Surrogate-model predictions

formula & space group & case & functional & remark & result \\
\hline
tungstenite (WS$_{2}$) & P6$_{3}$/mmc & silver substituting for tungsten next to carbon substituting for sulfur & ML-HSE06 & - & binding energy (positive if they attract) (Ag_W(0) + C_S(0) → Ag_W–C_S(0)) 0.92 eV \\
ZrSiO$_{4}$ & I4$_{1}$/amd & scandium substituting for silicon next to tellurium substituting for oxygen & surrogate HSE06 & shallow levels aren't counted & transition level above valence band (+5/+3) 0.51 eV \\
BN & F-43m & C on N's site next to P on B's site & surrogate HSE06 & - & binding energy (positive if they attract) (C_N(-1) + P_B(0) → C_N–P_B(-1)) 0.83 eV \\
bixbyite In$_{2}$O$_{3}$ & Ia$\bar{3}$ & calcium substituting for indium next to germanium substituting for indium & surrogate HSE06 & - & binding energy (positive if they attract) (Ca_In(-1) + Ge_In(+1) → Ca_In–Ge_In(0)) 0.55 eV \\
HfZrO$_{4}$ & Pc & titanium substituting for hafnium next to tungsten substituting for hafnium, an ordered alloy & ML-HSE06 & - & binding energy (positive if they attract) (Fermi level at mid-gap) 0.28 eV \\
InGaZnO4 & P2/m & As on O's site next to Hf on In's site, an ordered alloy & surrogate HSE06 & - & binding energy (positive if they attract) (Fermi level at the conduction band's bottom) 0.46 eV \\
α-quartz SiO2 & P3221 & N on O's site next to interstitial O & ML-estimated HSE06 & - & binding energy (positive if they attract) (N_O(-1) + O_i(-2) → N_O–O_i(-3)) -1.53 eV \\
GaN & - & calcium substituting for gallium next to tellurium substituting for nitrogen & ML-predicted HSE06 & - & binding energy (positive if they attract) (Ca_Ga(0) + Te_N(+2) → Ca_Ga–Te_N(+2)) 1.34 eV \\